# Predictions of a model fitted to DFT for possibly hypothetical materials (not first-principles results)

We ran ML-RPBE on the (11-21) surface of Ba3La4PdO8 (P-6) and found that its DFT (RPBE) adsorption energy for H* is -0.42 eV. We ran ML-DFT (r2SCAN) on a chalcopyrite InCuTe$_2$(110) slab and found that its *CO adsorption energy ΔE from r2SCAN is -0.56 eV. When a CuTh(001) slab (P4/nmm, #129) is calculated with ML-RPBE, the RPBE-calculated adsorption energy E$_{ads}$ for CO is -1.68 eV. We ran ML-RPBE on a PtFe$_2$Hf$_3$C$_3$(2-1-12) slab (P-31m, #162) and found that its DFT (RPBE) adsorption energy for O* is -1.20 eV. When the (001) surface of Fe6Co5Si (Pmma) is calculated with an ML model of the study of adsorption in HSE06+D4 (starting from r²SCAN's structures), the HSE06+D4 adsorption energy of hydrogen is -0.78 eV. We ran ML-RPBE on the (110) surface of TiO2 (P42/mnm) and found that its DFT (RPBE) adsorption energy for C* is 4.77 eV. When an In$_4$Ti$_5$(105) slab (I4/mmm, #139) is calculated with an ML model of the study of adsorption in HSE06+D4 (starting from r²SCAN's structures), the HSE06+D4 adsorption energy of oxygen is -3.21 eV. We ran an ML model of the study of adsorption in HSE06 (starting from r²SCAN's structures) on a NiCrGe(11-21) slab (P-62m, #189) and found that its CO adsorption energy (HSE06) is -1.79 eV. When an Al$_2$Co$_4$FeTi(01-18) slab (R-3m, #166) is calculated with ML-BEEF-vdW, on RPBE's structures, the E$_{ads}$ of CO (BEEF-vdW) is -1.88 eV. We ran ML-RPBE on a spinel Cr$_2$ZnO$_4$(111) slab and found that its DFT (RPBE) adsorption energy for H* is -0.37 eV. We ran ML-RPBE on a Mn$_3$Ca$_3$SiGe$_7$(010) slab (Cmcm, #63) and found that its DFT (RPBE) adsorption energy for N* is 0.01 eV. We ran ML-RPBE on the (010) surface of Cu23O12 (P222) and found that its RPBE-calculated adsorption energy E$_{ads}$ for OH is 0.56 eV.